Machine-learning estimates, not calculations

Compound; Symmetry; Case; Method; Remark; Result
monoclinic HfO2; -; F on O's site next to Na on Hf's site; estimated HSE06; -; binding energy (Fermi level at mid-gap) 1.41 eV
4H-SiC; P63mc; Pd_Si-Sc_Si complex; ML-HSE06; shallow levels aren't counted; 0/-1 charge-state transition energy above the VBM 0.81 eV